# Learned estimates of DFT results for real and hypothetical materials (not simulated directly)

Calculations on Ta2WN4 (space group I-4m2) with ML-DFT-r2SCAN yield an estimated VBM–CBM gap of 0.00 eV.
With ML-DFT-r2SCAN, we obtain for a neutral missing actinium atom (V_Ac) in IrHg₂LaAc₂Sr (space group No. 156) (actinium chemical potential at its upper limit) a ΔEf of 2.25 eV.
Calculations on In₀.₇₅Ga₀.₂₅As₀.₈₁₂₅Sb₀.₁₈₇₅/InAs on MgS₀.₅Se₀.₅(110) with ML-HSE06 + spin-orbit coupling (remark: this method failed a lab check) yield an Ev(first layer) - Ev(second layer) of 0.20 eV.
With ML-r2SCAN+rVV10, we obtain for Nb₃RbO₈ (space group No. 11) a formation energy per atom of -2.89 eV per atom.
With ML-r2SCAN+rVV10 and HSE06, we obtain for C₆H₆ClN₃O₂ (space group No. 2) a clamped-ion dielectric permittivity ε(∞) of 2.99.
With ML-DFT-HSE06, we obtain for TaTeCl9 (space group P-1) an estimated VBM–CBM gap of 3.76 eV.
With ML-r2SCAN+rVV10, we obtain for RhBa₆P₂Cl₃ (space group No. 12) a me* of 1.59 m_0.
Calculations on the amorphous Zr₀.₆Al₀.₄O₁.₈/InGaSb₂ interface with ML-r2SCAN with hybrid band edges (remark: a learned potential made the glass; this method failed a lab check) yield a conduction band offset (insulator relative to the semiconductor) of 2.73 eV.
With ML-r2SCAN with hybrid band edges, we obtain for the amorphous Tb₀.₉La₀.₁O₁.₅/monolayer MoTe₂ interface (remark: a learned potential made the glass; this method failed a lab check; 4f levels left out) a conduction band offset (insulator relative to the semiconductor) of 2.75 eV.
Calculations on a nitrogen-for-oxygen substitution (N_O) in CdAg₂O₄ (space group No. 88) with ML-DFT-HSE06 (remark: further charges may be stable) yield a (0/1-) level relative to the valence band maximum of 2.08 eV.
With ML-DFT-r2SCAN, we obtain for LaPd₃ on an InGaAs₂ (001) substrate an interface energy of 0.02 J/m2.
With ML-DFT-HSE06, we obtain for Pt₂Bi₅TmBa₂O₁₄ (space group No. 64) a clamped-ion dielectric permittivity ε(∞) of 5.73.
Calculations on melt-quenched amorphous Nb₀.₃₉Zr₀.₃₁Mg₀.₃O₀.₉₅N₀.₆₃ with ML-r2SCAN with HSE06's shift (remark: a learned potential made the glass; this method failed a lab check) yield an estimated optical band gap (Tauc) of 3.20 eV.
Calculations on the (010) surface of MgAl2SiAs4 (space group Cmcm) with ML-r2SCAN+rVV10 yield a surface formation energy of 0.71 J/m2.
Calculations on γ-pearl ash with ML-DFT-r2SCAN yield a me* of 0.62 m_0.
Calculations on Co₁₄Fe₄In₃ZnB₁₆ (space group No. 25) with ML-DFT-r2SCAN yield a formation energy per atom of -0.19 eV per atom.
Calculations on Mn₂CaGe₂ (space group No. 71) with ML-DFT-r2SCAN yield a direction-averaged coefficient of linear thermal expansion (CLTE) at room temperature of 15.7 ppm/°C.
With ML-DFT-r2SCAN, we obtain for NiSi₂ on a diamond (110) substrate an interface energy of 3.53 J/m2.
With ML-DFT-r2SCAN, we obtain for Ra3ZnNb2O9 (space group P1) a shear modulus μ of 56 GPa.
Calculations on Ta₂TiCrO₆ (space group No. 146) with ML-r2SCAN+U yield a shear modulus μ of 80 GPa.
With ML-r2SCAN+rVV10, we obtain for Mg4Sb2Te (space group I-42d) an estimated VBM–CBM gap of 1.61 eV.
With ML-r2SCAN with HSE06's shift, we obtain for melt-quenched amorphous SrO–PbO (53 mol% SrO, 47 mol% PbO) (remark: a learned potential made the glass; this method failed a lab check) an estimated optical band gap (Tauc) of 2.59 eV.
Calculations on the interchange of one O atom and one S atom in anhydrous zinc sulfate (space group No. 62) (charge: 0) with ML-DFT-r2SCAN yield an antisite pair formation energy (nearby sites) of 10.20 eV.
Calculations on a film of MgPd (111) on ZnGa₂O₄ (100) with ML-r2SCAN+rVV10 (remark: this method failed a lab check) yield a work of separation of 2.40 J/m2.
Calculations on Al₀.₆₈₇₅Ga₀.₃₁₂₅P₀.₆₂₅Sb₀.₃₇₅/In₀.₃₁₂₅Ga₀.₆₈₇₅P on GaAs(110) with ML-HSE06 + spin-orbit coupling (remark: this method failed a lab check) yield an Ec(second layer) - Ec(first layer) of 0.17 eV.
Calculations on the (131) surface of Zn2Fe4Ni3Rh9 (space group Cmmm) with ML-DFT-r2SCAN yield a surface formation energy of 2.19 J/m2.
Calculations on Os (0001) bonded to SrO-terminated SrTiO₃ (001) with ML-r2SCAN+rVV10 with HSE06 band edges yield an n-type SBH of 1.75 eV.
Calculations on PdMg₄O₆ (space group No. 167) with ML-HSEsol yield a formation energy per atom of -2.17 eV per atom.
With ML-HSE06 + spin-orbit coupling, we obtain for In0.375Al0.625As0.3125Sb0.6875/In0.875Ga0.125As0.8125Sb0.1875 on InP(001) (remark: this method failed a lab check) an Ev(first layer) - Ev(second layer) of 0.13 eV.
With ML-HSE06 + spin-orbit coupling, we obtain for Al₀.₇₅Ga₀.₂₅N/In₀.₁₂₅Al₀.₈₇₅N on GaN(10−10) (remark: this method failed a lab check) an Ec(second layer) - Ec(first layer) of -0.28 eV.
With ML-DFT-r2SCAN, we obtain for Pa₂CeO₇ (space group No. 12) a direction-averaged coefficient of linear thermal expansion (CLTE) at room temperature of 8.5 ppm/°C.
With ML-DFT-r2SCAN, we obtain for an InTi/amorphous HfSiO₄ stack, with 4.5 O/nm² at the interface (remark: a learned potential made the glass; this method failed a lab check) an EWF of 4.32 eV.